# Surrogate-model predictions for known or invented materials (not first-principles results)

Calculations on Al on Zn's site in Mg2CdZnS4 in I-42m (in the growth that favours it most) with ML-r²SCAN with HSE06 band edges (remark: further charges may be stable) yield an E_form at the VBM (q = 0) of 1.05 eV.
Calculations on V(Sn) in Hf3 O8 Sn1 in I-42m (Δμ at the growth limit of lowest defect ΔHf) with ML-r²SCAN with HSE06 band edges (remark: further charges may be stable) yield an E_form at the VBM (q = 0) of 5.85 eV.
With ML-r²SCAN with HSE06 band edges, we obtain for H(i) in Cs1 O8 P2 Sb1 in P-3 (Δμ at the growth limit of lowest defect ΔHf) (remark: further charges may be stable) an E_form at the VBM (q = 0) of 1.89 eV.
With ML-r²SCAN with HSE06 band edges, we obtain for I(Te) in Ba1 Hf1 Te3 in Pnma (Δμ at the growth limit of lowest defect ΔHf) (remark: further charges may be stable) an E_form at the VBM (q = 0) of 0.47 eV.